Crystal & Symmetry & Case & Theory & Remark & IP [eV] \\
\hline
Sr12Al14O33 & I-4 & (100) surface & ML-r²SCAN+rVV10 & - & 4.53 \\
Cs2Rb3OsO6 & C2/m & (20-1) surface & ML-r²SCAN & - & 1.50 \\
Mg3(SO4)2(PoO4) & I41/amd & (100) surface & ML-r²SCAN & - & 7.53 \\
CuMgPt2O6 & Cmmm & (111) surface & ML-r²SCAN & - & 5.98 \\
AgGeTeS & No. 5 & (001) surface & ML-r²SCAN+rVV10 & - & 5.23 \\
MgBeS$_2$ & No. 62 & (111) surface & ML-r²SCAN & - & 6.36 \\
Na5WSbSe8 & I-4m2 & (101) surface & ML-r²SCAN+rVV10 & - & 5.00 \\
SrGaTaS$_5$ & No. 15 & (10-2) surface & ML-r²SCAN & - & 6.09 \\
InTaO4 & C2/c & (010) surface & ML-r²SCAN & - & 7.72 \\
ZnGaLa2SiN5 & P21 & (110) surface & ML-r²SCAN & - & 3.54 \\
Dy$_3$CoO$_6$ & No. 148 & (21-31) surface & ML-r²SCAN & 4f levels left out & 4.56 \\
BaYInO$_4$ & No. 29 & (100) surface & ML-r²SCAN & - & 4.18 \\